{"formula": "AlAs/InP heterojunction on GaSb(001)", "xc": "ML-HSE06 with spin–orbit coupling", "remark": "this method failed a lab check", "CBO (InP relative to AlAs) [eV]": -0.32}
{"formula": "In0.4375Al0.125Ga0.4375As/In0.25Al0.75As0.1875Sb0.8125 heterojunction on In0.25Ga0.75As(001)", "xc": "ML-HSE06 with spin–orbit coupling", "remark": "this method failed a lab check", "CBO (In0.25Al0.75As0.1875Sb0.8125 relative to In0.4375Al0.125Ga0.4375As) [eV]": 0.48}
{"formula": "GaAs1−xSbx (x = 0.5)/InxAl1−xAs (x = 0.9375) heterojunction on GaAs(001)", "xc": "ML-HSE06 with spin–orbit coupling", "remark": "this method failed a lab check", "CBO (In0.9375Al0.0625As relative to GaAs0.5Sb0.5) [eV]": -0.69}
{"formula": "ZnxCd1−xSe (x = 0.1875)/In0.875Al0.125As0.875P0.125 heterojunction on InP(110)", "xc": "ML-HSE06 with spin–orbit coupling", "remark": "this method failed a lab check", "CBO (In0.875Al0.125As0.875P0.125 relative to Zn0.1875Cd0.8125Se) [eV]": 0.06}
{"formula": "ZnxMg1−xS (x = 0.9375)/GaP1−xSbx (x = 0.0625) heterojunction on GaAs(001)", "xc": "ML-HSE06 with spin–orbit coupling", "remark": "this method failed a lab check", "CBO (GaP0.9375Sb0.0625 relative to Zn0.9375Mg0.0625S) [eV]": -0.09}
{"formula": "InxAl1−xAs (x = 0.1875)/In0.375Al0.625As0.75Sb0.25 heterojunction on GaSb(001)", "xc": "ML-HSE06 with spin–orbit coupling", "remark": "this method failed a lab check", "CBO (In0.375Al0.625As0.75Sb0.25 relative to In0.1875Al0.8125As) [eV]": -0.05}
{"formula": "InxGa1−xN (x = 0.25)/Mg0.3125Cd0.25Zn0.4375O heterojunction on ZnO(10−10)", "xc": "ML-HSE06 with spin–orbit coupling", "remark": "this method failed a lab check", "CBO (Mg0.3125Cd0.25Zn0.4375O relative to In0.25Ga0.75N) [eV]": 0.11}
{"formula": "InxGa1−xAs (x = 0.6875)/InxAl1−xSb (x = 0.1875) heterojunction on AlAs(001)", "xc": "ML-HSE06 with spin–orbit coupling", "remark": "this method failed a lab check", "CBO (In0.1875Al0.8125Sb relative to In0.6875Ga0.3125As) [eV]": 0.53}
{"formula": "Ge/ZnSe0.875Te0.125 on Si(001)", "xc": "ML-HSE06 with spin–orbit coupling", "remark": "this method failed a lab check", "CBO (ZnSe0.875Te0.125 relative to Ge) [eV]": -0.02}
{"formula": "InxGa1−xAs (x = 0.6875)/AlxGa1−xSb (x = 0.1875) heterojunction on InP(001)", "xc": "ML-HSE06 with spin–orbit coupling", "remark": "this method failed a lab check", "CBO (Al0.1875Ga0.8125Sb relative to In0.6875Ga0.3125As) [eV]": 1.00}
{"formula": "AlxGa1−xAs (x = 0.375)/Si1−xSnx (x = 0.09375) heterojunction on GaAs(001)", "xc": "ML-HSE06 with spin–orbit coupling", "remark": "this method failed a lab check", "CBO (Si0.90625Sn0.09375 relative to Al0.375Ga0.625As) [eV]": -0.65}
{"formula": "AlAs0.0625P0.0625Sb0.875/In0.625Al0.0625Ga0.3125As on InP(110)", "xc": "ML-HSE06 with spin–orbit coupling", "remark": "this method failed a lab check", "CBO (In0.625Al0.0625Ga0.3125As relative to AlAs0.0625P0.0625Sb0.875) [eV]": -0.71}
{"formula": "MgS0.5Se0.25Te0.25/In0.625Al0.375As on InP(001)", "xc": "ML-HSE06 with spin–orbit coupling", "remark": "this method failed a lab check", "CBO (In0.625Al0.375As relative to MgS0.5Se0.25Te0.25) [eV]": -0.74}
{"formula": "InxAl1−xAs (x = 0.375)/InAs heterojunction on InP(001)", "xc": "ML-HSE06 with spin–orbit coupling", "remark": "this method failed a lab check", "CBO (InAs relative to In0.375Al0.625As) [eV]": -0.87}
{"formula": "InxGa1−xAs (x = 0.8125)/In0.6875Ga0.3125As0.5P0.5 heterojunction on GaP(001)", "xc": "ML-HSE06 with spin–orbit coupling", "remark": "this method failed a lab check", "CBO (In0.6875Ga0.3125As0.5P0.5 relative to In0.8125Ga0.1875As) [eV]": 0.32}
{"formula": "GaAs/Al0.25Ga0.75P0.6875Sb0.3125 on GaAs(110)", "xc": "ML-HSE06 with spin–orbit coupling", "remark": "this method failed a lab check", "CBO (Al0.25Ga0.75P0.6875Sb0.3125 relative to GaAs) [eV]": 0.26}
{"formula": "Zn0.625Mg0.375S0.9375Te0.0625/GaAs1−xPx (x = 0.3125) heterojunction on GaAs(001)", "xc": "ML-HSE06 with spin–orbit coupling", "remark": "this method failed a lab check", "CBO (GaAs0.6875P0.3125 relative to Zn0.625Mg0.375S0.9375Te0.0625) [eV]": -0.10}
{"formula": "ZnSe0.5Te0.5/Al0.75Ga0.25As0.875P0.125 on GaAs(001)", "xc": "ML-HSE06 with spin–orbit coupling", "remark": "this method failed a lab check", "CBO (Al0.75Ga0.25As0.875P0.125 relative to ZnSe0.5Te0.5) [eV]": -0.16}
{"formula": "Al0.875Ga0.125As0.625Sb0.375/In0.5Al0.5As0.8125P0.1875 heterojunction on InP(001)", "xc": "ML-HSE06 with spin–orbit coupling", "remark": "this method failed a lab check", "CBO (In0.5Al0.5As0.8125P0.1875 relative to Al0.875Ga0.125As0.625Sb0.375) [eV]": -0.29}
{"formula": "AlAs1−xPx (x = 0.625)/GaAs1−xSbx (x = 0.8125) heterojunction on GaSb(110)", "xc": "ML-HSE06 with spin–orbit coupling", "remark": "this method failed a lab check", "CBO (GaAs0.1875Sb0.8125 relative to AlAs0.375P0.625) [eV]": 0.27}
{"formula": "ZnxCd1−xSe (x = 0.9375)/ZnSe1−xTex (x = 0.25) heterojunction on Ge(110)", "xc": "ML-HSE06 with spin–orbit coupling", "remark": "this method failed a lab check", "CBO (ZnSe0.75Te0.25 relative to Zn0.9375Cd0.0625Se) [eV]": 0.18}
{"formula": "Hg0.3125Cd0.6875Se0.375Te0.625/MgSe0.3125Te0.6875 on CdTe(001)", "xc": "ML-HSE06 with spin–orbit coupling", "remark": "this method failed a lab check", "CBO (MgSe0.3125Te0.6875 relative to Hg0.3125Cd0.6875Se0.375Te0.625) [eV]": 1.45}
{"formula": "GaAs1−xSbx (x = 0.125)/InxGa1−xP (x = 0.875) heterojunction on InSb(001)", "xc": "ML-HSE06 with spin–orbit coupling", "remark": "this method failed a lab check", "CBO (In0.875Ga0.125P relative to GaAs0.875Sb0.125) [eV]": 0.39}
{"formula": "AlxGa1−xSb (x = 0.875)/In0.9375Ga0.0625As0.125P0.875 heterojunction on GaSb(001)", "xc": "ML-HSE06 with spin–orbit coupling", "remark": "this method failed a lab check", "CBO (In0.9375Ga0.0625As0.125P0.875 relative to Al0.875Ga0.125Sb) [eV]": -1.02}
{"formula": "ZnxCd1−xSe (x = 0.5625)/CdS1−xTex (x = 0.625) heterojunction on CdTe(001)", "xc": "ML-HSE06 with spin–orbit coupling", "remark": "this method failed a lab check", "CBO (CdS0.375Te0.625 relative to Zn0.5625Cd0.4375Se) [eV]": 0.20}
{"formula": "MgS1−xSex (x = 0.0625)/Ge heterojunction on Al0.0625Ga0.9375As(001)", "xc": "ML-HSE06 with spin–orbit coupling", "remark": "this method failed a lab check", "CBO (Ge relative to MgS0.9375Se0.0625) [eV]": -0.49}
{"formula": "AlAs1−xSbx (x = 0.875)/GaAs heterojunction on InAs0.625P0.375(110)", "xc": "ML-HSE06 with spin–orbit coupling", "remark": "this method failed a lab check", "CBO (GaAs relative to AlAs0.125Sb0.875) [eV]": -1.04}
{"formula": "In0.1875Ga0.8125As0.6875Sb0.3125/In0.4375Al0.5625As0.4375P0.5625 heterojunction on InP(001)", "xc": "ML-HSE06 with spin–orbit coupling", "remark": "this method failed a lab check", "CBO (In0.4375Al0.5625As0.4375P0.5625 relative to In0.1875Ga0.8125As0.6875Sb0.3125) [eV]": 0.47}
{"formula": "In0.125Ga0.875As/Al0.75Ga0.25As0.0625Sb0.9375 on In0.9375Ga0.0625As(110)", "xc": "ML-HSE06 with spin–orbit coupling", "remark": "this method failed a lab check", "CBO (Al0.75Ga0.25As0.0625Sb0.9375 relative to In0.125Ga0.875As) [eV]": 1.29}
{"formula": "Si1−xGex (x = 0.875)/AlxGa1−xP (x = 0.1875) heterojunction on Si(110)", "xc": "ML-HSE06 with spin–orbit coupling", "remark": "this method failed a lab check", "CBO (Al0.1875Ga0.8125P relative to Si0.125Ge0.875) [eV]": 0.30}
{"formula": "GaAs1−xSbx (x = 0.625)/HgxZn1−xTe (x = 0.0625) heterojunction on GaSb(110)", "xc": "ML-HSE06 with spin–orbit coupling", "remark": "this method failed a lab check", "CBO (Hg0.0625Zn0.9375Te relative to GaAs0.375Sb0.625) [eV]": 1.01}
{"formula": "GaP0.6875Sb0.3125/GaAs0.375P0.625 on GaAs(001)", "xc": "ML-HSE06 with spin–orbit coupling", "remark": "this method failed a lab check", "CBO (GaAs0.375P0.625 relative to GaP0.6875Sb0.3125) [eV]": -0.11}